Surrogate-model predictions

crystal & theory & remark & result \\
\hline
niobium disilicide (0001) (C40 structure)/cobalt aluminide (110) interface & ML-estimated r2SCAN+rVV10 & this method has passed no lab check, and failed one on pairs that react & work of separation (WoS) 4.06 J m⁻² \\
cubic Pd16S7(110)/cubic YIr2(110) & ML-estimated r2SCAN+rVV10 & - & work of interfacial separation 3.57 J m⁻² \\
monoclinic Pd7Se2(001)/cubic zinc sulfide (110) & ML-estimated r2SCAN+rVV10 & this method failed a lab check: work of separation & work of interfacial separation 1.21 J m⁻² \\
hexagonal Ta2AlC(0001)/rhombohedral cesium dichloroiodide (01-12) & ML-estimated r2SCAN+rVV10 & this method failed a lab check: work of separation & work of interfacial separation 2.49 J m⁻² \\